Output of a DFT surrogate for known or invented materials (not calculations)

Calculations on CoGeAsO (P4/nmm) with ML-r²SCAN yield a universal anisotropy index of 5.9.
With ML-r²SCAN, we obtain for Ca₂Pd₃Ag (R3̄m, rhombohedral) a universal anisotropy index of 0.47.